Values estimated by a neural network for real and hypothetical materials (not first-principles results)

ML-r²SCAN with HSE06 band edges predicts that an O self-interstitial in zinc aluminate (space group P21/m, #11) (in the growth limit that most favours this defect) (remark: further charges may be stable) has a defect formation enthalpy with the Fermi energy at midgap of 2.92 eV.
an ML model of the study of a defect (r²SCAN, against HSE06's band edges) gives Ga in an interstitial position in zinc silicate (space group I-42d, #122) (remark: further charges may be stable) a defect formation energy for a midgap Fermi level, minimized over the allowed atomic chemical potentials of 2.08 eV.